Approximate values from a learned model for possibly hypothetical materials.

Formula & Method & Remark & Work of separation [J/m²] \\
\hline
Ti₂N (101)–Os (0001) interface & ML-r²SCAN+rVV10 & this method failed a lab check & 4.0 \\